Learned estimates of DFT results for materials that may not exist.

A (001) slab of Hf2TeO6 in P-1, triclinic (from the bulk band edges) was studied in ML-HSE06 hybrid DFT, where its ionization potential (IP) equals 6.40 eV.
the TiAl(101)/wolframite-type InTaO4(010) interface was studied in ML-r²SCAN+rVV10 (remark: this method failed a lab check), where its work of interfacial separation per unit area equals 2.40 J/m2.
Within ML-r²SCAN with HSE06's shift, amorphous Sb17Te39S44 (remark: a learned potential made the glass; this method failed a lab check) is found to have an estimated Tauc band gap of 0.81 eV.
A (001) slab of Cr5GeB2 in I4/mcm, tetragonal was studied in ML-RPBE, where its energy of adsorption of OH (GGA-RPBE) equals -1.19 eV.
amorphous Ge0.58Pb0.42Ox was studied in ML-r²SCAN+rVV10 (remark: a learned potential made the glass), where its formation energy per atom equals -1.63 eV/atom.
amorphous zirconium hafnium lanthanum oxynitride (Zr0.54Hf0.31La0.15O0.943N0.655) was studied in ML-r²SCAN with HSE06's shift (remark: a learned potential made the glass; this method failed a lab check), where its estimated Tauc band gap equals 3.23 eV.
Within ML-r2SCAN meta-GGA, Sm2V4Ru3Au2 in P-6m2, hexagonal is found to have a free-carrier plasma frequency of 2.55 eV.
TlBr5 in Cm, monoclinic was studied in ML-r²SCAN+rVV10, where its effective mass (holes) equals 1.69 m_0.
Within ML-HSE06+SOC, the In0.3125Ga0.6875As0.9375P0.0625/HgxZn1−xS (x = 0.5) interface, pseudomorphic on InP(001) (remark: this method failed a lab check) is found to have a conduction band offset ΔE_c (positive if lower in In0.3125Ga0.6875As0.9375P0.0625) of -0.19 eV.
Within ML-r²SCAN+rVV10, Cd3Ge3Ru4Au6S8 in Pmn21, orthorhombic is found to have a mean κ_lat at 300 K with no phonon–isotope scattering (r2SCAN phonon BTE) of 1.04 W/(m K).
Within ML-r²SCAN+rVV10, a (010) slab of Ag2CdZrS4 in Pmn21, orthorhombic is found to have an ionization potential (IP) of 6.07 eV.
Within ML-HSE06 hybrid DFT, a (021) slab of Na3PuO4 in Cmmm, orthorhombic (from the bulk band edges) is found to have an ionization potential (IP) of 4.73 eV.
Within ML-r2SCAN meta-GGA, a (110) slab of Hf2Bi4Ga in P4/mbm, tetragonal is found to have a work function φ of 4.19 eV.
Co and Rh on each other's sites in LiCo2Rh in P4mm (charge: 0) was studied in ML-r2SCAN meta-GGA, where its defect formation energy E_form of a closely spaced antisite pair equals -0.09 eV.
Within ML-r²SCAN with HSE06's shift, amorphous N22In8Mg70 (remark: a learned potential made the glass; this method failed a lab check) is found to have an estimated Tauc band gap of 2.01 eV.
Within ML-r²SCAN+U, InVO3 in Pnma, orthorhombic is found to have an effective mass (holes) of 4.0 m_0.